| Crystal | Space group | System | Functional | Remark | Result |
|---|---|---|---|---|---|
| monoclinic Sr₂MgIr₂Ga | C2/m, No. 12 | - | ML-r2SCAN+rVV10 | - | shear modulus of elasticity 30.8 GPa |
| tetragonal Nb₆Rh₄Se₈O | P4̄2₁c, No. 114 | - | ML-r2SCAN | - | average linear thermal expansion coefficient at 300 K 7.6 10⁻⁶/K |
| Mg(0001)/Mo₂N(100) | - | - | ML-r2SCAN+rVV10 | this method failed a lab check | work of interfacial separation per unit area 2.21 J m⁻² |
| amorphous (TiO₂)₀.₇(ZrO₂)₀.₃ | - | - | ML-r2SCAN+rVV10 | a learned potential made the glass | modulus of elasticity 129 GPa |
| Ba3CaAl4Co4 | P4/nmm | - | ML-r2SCAN | - | plasma frequency 1.82 eV |
| junction between ZnₓMg₁₋ₓSe (x = 0.9375) and MgS₁₋ₓSeₓ (x = 0.1875) on a (001) GaAs substrate | - | - | ML-HSE06 with spin–orbit coupling | this method failed a lab check | valence-band edge of Zn₀.₉₃₇₅Mg₀.₀₆₂₅Se above that of MgS₀.₈₁₂₅Se₀.₁₈₇₅ 1.28 eV |
| fcc Ag(111) deposited on monoclinic AlGa₃N₄(010) [wurtzite (11-20)] | - | - | ML-r2SCAN+rVV10 with HSE06 band edges | this method failed a lab check | n-type SBH 1.55 eV |
| CaTiO3 | R-3c | Al on Ti's site | an ML model of the study of a defect (r2SCAN, against HSE06's band edges) | further charges may be stable | defect formation energy E_f (EF at midgap, most favorable chemical potentials) 0.02 eV |
| trigonal SrCa₂B₂O₆ | P3, No. 143 | - | ML-HSE06 | - | predicted bandgap energy 5.77 eV |
| monoclinic PdPtCl₆ | C2/m, No. 12 | - | ML-HSE06 | - | predicted bandgap energy 2.04 eV |
| junction between KTaₓNb₁₋ₓO₃ (x = 0.75) and LaScₓY₁₋ₓO₃ (x = 0.75) on a (001) Ba₀.₅Sr₀.₅TiO₃ substrate | - | - | an ML model of a dielectric-dependent hybrid with spin–orbit coupling | this method failed a lab check | conduction-band edge of LaSc₀.₇₅Y₀.₂₅O₃ above that of KTa₀.₇₅Nb₀.₂₅O₃ 3.03 eV |
| orthorhombic ZnCa₃S₄ | Cmmm, No. 65 | - | ML-HSE06 | - | ε_inf 4.99 |